Compound & Symmetry & Case & Method & Remark & Result \\
\hline
Zr$_{4}$CoSiBi & Cmcm, No. 63 & - & ML-DFT-r2SCAN & - & plasma frequency 2.3 eV \\
ScTa$_{3}$Al$_{2}$N$_{8}$ & P31c, No. 159 & Al and Sc on each other's sites, charge: 0 & ML-DFT-r2SCAN & - & energy to exchange two nearby atoms -0.4 eV \\
LaGaO$_{3}$/Ba$_{0.5}$Pb$_{0.5}$Zr$_{0.75}$Ge$_{0.25}$O$_{3}$ heterojunction, pseudomorphic on CaTiO$_{3}$(001) & - & - & an ML model of a dielectric-dependent hybrid + SOC & this method failed a lab check & hole barrier from the first layer into the second -0.9 eV \\
NiAl(110) on ZnWO4(010) (wolframite structure) & - & - & ML-r2SCAN+rVV10 with HSE06 band edges & - & electron barrier 0.4 eV \\
Ag$_{3}$Sn/Si(111) stack & - & - & ML-r2SCAN with HSE06 band edges & this method failed a lab check & electron barrier 0.7 eV \\
a-Zn$_{20}$Si$_{7.5}$W$_{6.8}$Ge$_{3.4}$O$_{62.3}$ & - & - & ML-DFT-r2SCAN & a learned potential made the glass & static dielectric constant 10 \\
Ti$_{3}$SiC & Cmcm, No. 63 & - & ML-DFT-r2SCAN & - & mean linear thermal expansion at 300 K 7 ppm/K \\
SrMgF$_{4}$ & Cmc2$_{1}$, No. 36 & O atom occupying a F lattice site (O$_{\mathrm{F}}$) & ML-r2SCAN with HSE06 band edges & further charges may be stable & transition level above valence band (0/-1) 4.3 eV \\
Mn$_{13}$Ga$_{9}$ & C2/m, No. 12 & - & ML-DFT-r2SCAN & - & formation energy -0.2 eV per atom \\
Ba$_{2}$Zn$_{3}$FeSn$_{5}$Pd & P3m1, No. 156 & - & ML-DFT-r2SCAN & - & bulk modulus 55 GPa \\
PdS & P42/m & Cl on S's site & ML-DFT-HSE06 & further charges may be stable & transition level above valence band (+1/0) 0.8 eV \\
Ba$_{3}$RhCu & P2$_{1}$/m, No. 11 & - & ML-DFT-r2SCAN & - & bulk modulus 17 GPa \\
Rb$_{2}$In$_{8}$Ga$_{2}$Cu$_{10}$Au$_{13}$ & Pmn2$_{1}$, No. 31 & - & ML-DFT-r2SCAN & - & bulk modulus 62 GPa \\
TiTa$_{3}$Os$_{4}$Pt$_{4}$Zn$_{3}$Al & P-43m, No. 215 & - & ML-DFT-r2SCAN & - & bulk modulus 256 GPa \\
a-Hf$_{16.2}$Y$_{13.7}$Ti$_{4}$Al$_{2.2}$O$_{64}$ & - & - & ML-DFT-r2SCAN & a learned potential made the glass & static dielectric constant 20 \\
Al$_{7}$NiTe$_{4}$Ru$_{15}$ & R3m, No. 160 & - & ML-DFT-PBEsol & - & resistivity at 300 K 38 μΩ cm \\
BaHf0.25Ti0.75O3/PbTiO3 on KTaO3(001) & - & - & an ML model of a dielectric-dependent hybrid + SOC & this method failed a lab check & electron barrier from the first layer into the second 0.1 eV \\
NaMnSb$_{4}$ & C2, No. 5 & - & ML-r2SCAN+rVV10 & - & formation energy -0.2 eV per atom \\
CuAg2PRu3O13 & P-1 & - & ML-r2SCAN+rVV10 & - & formation energy -1.0 eV per atom \\
monolayer PdS2 on Sb(01-12) & - & - & ML-r2SCAN+rVV10 with HSE06 band edges & this method failed a lab check & electron barrier 0.5 eV \\
La6Sc3GaSi3O21 & P3 & temperature: 300 & ML-DFT-r2SCAN & - & mean lattice thermal conductivity with one isotope of each element at 300 K by the Boltzmann equation in r2SCAN 1.8 W/(m K) \\
Ge$_{3}$Co$_{2}$O$_{8}$ & C2/m, No. 12 & - & ML-r2SCAN+U & - & hole mass 7 m_e \\
a-AsTeSe (atomic ratio As:Te:Se = 9:41:50) & - & - & ML-r2SCAN+rVV10 & a learned potential made the glass & Young's modulus 16 GPa \\
Rb$_{2}$MnSe$_{3}$ (131) & Cmcm, No. 63 & - & ML-DFT-r2SCAN & - & work function 4.1 eV \\
ZrTiCr$_{4}$S$_{12}$ & I-4, No. 82 & - & ML-r2SCAN+rVV10 & - & formation energy -1.0 eV per atom \\
MgBeCd$_{6}$Se$_{4}$S$_{4}$ & P222, No. 16 & - & ML-DFT-r2SCAN & - & shear modulus 19 GPa \\
Ga$_{4}$CoGe$_{2}$Ru$_{3}$ & F-43m, No. 216 & - & ML-DFT-r2SCAN & - & formation energy -0.1 eV per atom \\
Au$_{2}$InSe$_{5}$ & P1, No. 1 & - & ML-r2SCAN+rVV10 & - & formation energy -0.2 eV per atom \\
Li$_{4}$H$_{2}$W$_{3}$O$_{12}$ & Ama2, No. 40 & - & ML-DFT-r2SCAN & - & static dielectric constant 6.1 \\
Ir$_{6}$AuGe & R-3m, No. 166 & - & ML-DFT-r2SCAN & - & plasma frequency 5.2 eV \\
PtSn$_{2}$/ZnS(001) stack & - & - & ML-r2SCAN with HSE06 band edges & this method failed a lab check & electron barrier 1.6 eV \\
ML PtS$_{2}$ on a HfSiS electrode & - & - & ML-r2SCAN+rVV10 & - & unrelaxed work of separation 0.3 J/m² \\